These calculated values have been blurred a little, so none is exact

| Crystal | Symmetry | System | Theory | Remark | Result |
|---|---|---|---|---|---|
| hexagonal La2O3 | - | one O atom in an interstitial position paired with Al at a site normally held by La at nearest-neighbour distance | approximate HSE06 | - | ε(0/-2) measured down from the conduction band edge 3.24 eV |
| Hf0.5Zr0.5O2 in hafnia's polar orthorhombic form, with Hf and Zr in alternate (001) planes | - | first-neighbour pair formed by W occupying one Hf site and La substituting for Zr | approximate HSE06 | some electrons of La_Zr–W_Hf(-4) may be the host's own; some electrons of La_Zr–W_Hf(-5) may be the host's own; La_Zr–W_Hf(-5) may not be converged | -4/-5 transition level relative to the CBM (downward) -0.06 eV |
| rhombohedral LaAlO3 | - | nitrogen at an oxygen site next to silicon on the aluminum site | approximate HSE06 | - | +1/0 level below the conduction band minimum 3.54 eV |
| HfO2 | Pca21 | Ti_Hf-Zr_Hf pair | approximate HSE06 | - | 0/-1 thermodynamic level below the CBM 2.71 eV |